Mg4IrPdGe2 [P-6m2] by ML-r²SCAN => vm 3.4 km s⁻¹
RuPdSn [P4/nmm] by ML-r²SCAN => vm 2.3 km s⁻¹
Co3PtAl2 [P4/mmm] by ML-r²SCAN => vm 3.5 km s⁻¹
Y3Rh3Se [R-3] by ML-r²SCAN => vm 2.3 km s⁻¹
C16H24I2O8 [P-1] by ML-r²SCAN+rVV10 => vm 1.9 km s⁻¹
CoAu2Ir8 [Immm] by ML-r²SCAN => vm 2.8 km s⁻¹
LaNi6Ge5Rh2 [Cmcm] by ML-r²SCAN => vm 3.1 km s⁻¹
Ac2FeGaO6 [R32] by ML-r²SCAN => vm 3.4 km s⁻¹
BiOCl [P4/nmm] by ML-r²SCAN+rVV10 => vm 2.3 km s⁻¹
Y4CuZn2Al [R-3m] by ML-r²SCAN => vm 3.0 km s⁻¹
Y4HfRu5 [P4/mmm] by ML-r²SCAN => vm 2.8 km s⁻¹
Y8Hf3Zn3Sb2O26 [P2_1/c] by ML-r²SCAN => vm 3.7 km s⁻¹
Pu2Sc3S4 [P-3m1] by ML-r²SCAN => vm 3.1 km s⁻¹
Y2Er3Ga4Sn3Pt4 [R32] by ML-r²SCAN => vm 2.4 km s⁻¹
Hf3ZrTa2Nb18 [P-62m] by ML-r²SCAN => vm 2.0 km s⁻¹
NiTi2S4 [C2/m] by ML-r²SCAN => vm 4.1 km s⁻¹
La3Mg3PtAu2 [P-62m] by ML-r²SCAN => vm 1.8 km s⁻¹
La3VMo4Ir7 [Fd-3m] by ML-r²SCAN => vm 2.5 km s⁻¹
Ca3MnO4 [I4/mmm] by ML-r²SCAN+U => vm 5.1 km s⁻¹
Sc3Pd [Immm] by ML-r²SCAN => vm 3.2 km s⁻¹
P3RhPd2In2Sn [Amm2] by ML-r²SCAN => vm 2.6 km s⁻¹
Mg2Co3MnS8 [R-3m] by ML-r²SCAN => vm 3.4 km s⁻¹
YThN2 [R-3m] by ML-r²SCAN => vm 3.8 km s⁻¹
Mg2HfTiPd4 [P4/mmm] by ML-r²SCAN => vm 2.4 km s⁻¹
MnVF7 [C2/m] by ML-r²SCAN+U => vm 2.6 km s⁻¹
Sr7In3 [Pnma] by ML-r²SCAN => vm 1.9 km s⁻¹
Cd2V2O7 [Fd-3m] by ML-r²SCAN => vm 4.2 km s⁻¹
Ca6AuZn5 [Cmmm] by ML-r²SCAN => vm 2.6 km s⁻¹
Ba2SrRh3Sb4 [Aem2] by ML-r²SCAN => vm 2.2 km s⁻¹
Er7UTa2In14Ga16 [I4/mmm] by ML-r²SCAN => vm 2.4 km s⁻¹
ScPd6La [Fm-3m] by ML-r²SCAN => vm 2.5 km s⁻¹
Sc4NiSi8 [Pmm2] by ML-r²SCAN => vm 5.0 km s⁻¹